# Machine-learning estimates for real and hypothetical materials

## beryllium zinc oxide BeZnO2 (R-3m, No. 166), (10-14) facet, from the bulk band edges
ML-HSE06 results
ionization energy: 6.6 eV

## Ca3 Mo2 O11 Se1 (P-1, No. 2), (010) facet, from the bulk band edges
ML-HSE06 results
ionization energy: 7.8 eV

## calcium yttrium bismuth oxide Ca2YBiO6 (R3, No. 146), (0001) facet, from the bulk band edges
ML-r2SCAN results
ionization energy: 4.8 eV

## lithium lead cobalt oxide LiPbCoO4 (Imma, No. 74), (011) facet, from the bulk band edges
ML-r2SCAN+U results
ionization energy: 5.6 eV

## zinc orthostannate (Imma, No. 74), (101) facet, from the bulk band edges
ML-HSE06 results
ionization energy: 5.9 eV

## rubidium barium aluminum fluoride RbBaAlF7 (R-3, No. 148), (4-2-23) facet, from the bulk band edges
ML-r2SCAN results
ionization energy: 8.6 eV

## gadolinium molybdenum oxide GdMoO4 (C2/c, No. 15), (10-1) facet, from the bulk band edges
ML-r2SCAN+U results
ionization energy: 5.4 eV

## C6 Co1 N6 Sc1 (P63/mmc, No. 194), (10-10) facet, from the bulk band edges
ML-HSE06 results
ionization energy: 8.9 eV

## calcium vanadium oxide Ca2V3O8 (C2/m, No. 12), (20-1) facet, from the bulk band edges
ML-r2SCAN+U results
ionization energy: 4.9 eV

## rubidium potassium phosphide Rb3K3P2 (P3m1, No. 156), (0001) facet, from the bulk band edges
ML-HSE06 results
ionization energy: 1.9 eV

## BiGeSbO6 (P-31c), (2-1-12) surface, from the bulk band edges
ML-HSE06 results
ionization energy: 7.3 eV

## BaRa2Sr6Zn3Si6O24 (P-1), (010) surface, from the bulk band edges
ML-HSE06 results
ionization energy: 5.9 eV

## KY3F10 (Fm-3m), (100) surface, from the bulk band edges
ML-r2SCAN results
ionization energy: 8.2 eV

## As1 B1 O4 (I41/amd, No. 141), (112) facet, from the bulk band edges
ML-r2SCAN results
ionization energy: 9.0 eV

## Al1 B2 F1 S4 (C2/m, No. 12), (10-1) facet, from the bulk band edges
ML-HSE06 results
ionization energy: 7.3 eV

## AgCuAl2Se4 (I-42m), (101) surface, from the bulk band edges
ML-HSE06 results
ionization energy: 5.8 eV